To the reader: each result here is what a machine-learned model estimates the named functional would give, not a calculation or measurement. Some random noise has been added.

Using ML-r2SCAN meta-GGA, we find that the segregation energy (final minus initial energy as the dopant leaves the semiconductor interior for the best interface site) for the Zn_Si substitutional defect in the interfacial region of Ta (bcc)/Si (110) (remark: an idealized interface) is -1.8 eV.
For the interface segregation energy (lowest-energy interface site minus semiconductor bulk site) of an interface between Pt₇Cu (relaxed from COD 9017665) and SiGe (110) containing bismuth on a host lattice site (remark: an idealized interface), ML-r2SCAN meta-GGA yields -1.03 eV.
The predicted segregation energy (energy change on moving the dopant from inside the semiconductor to its most stable interface site) for a single nitrogen interstitial at the interface of Ta on Si (110) (remark: an idealized interface), using ML-r2SCAN meta-GGA, is -2.1 eV.
This section concerns one antimony atom in place of a host Si atom placed at the Be₅Au (relaxed from COD 1510596)-on-Si (110) interface (remark: an idealized interface), whose interfacial segregation energy in ML-r2SCAN meta-GGA is about -0.8 eV.
If you need the dopant segregation energy (positive if the dopant prefers the semiconductor interior to every interface site) for PtGe₂ (CaCl2 type) on Si (110) with beryllium substituting for Si at the interface (remark: an idealized interface), ML-r2SCAN meta-GGA gives about -2.29 eV.
ML-r2SCAN meta-GGA puts the interface segregation energy (referenced to the dopant inside the semiconductor, negative if the best interface site attracts it) for aluminum at an interstitial site at the interface that SiGe (001) forms with Mg (hcp) (remark: an idealized interface) at about -3.4 eV.
The ML-r2SCAN meta-GGA prediction for the best-site segregation energy (interface minus semiconductor interior) of molybdenum at an interstitial site at the plane of contact between Rh₂Si and Si (111) (remark: an idealized interface) is -2.01 eV.
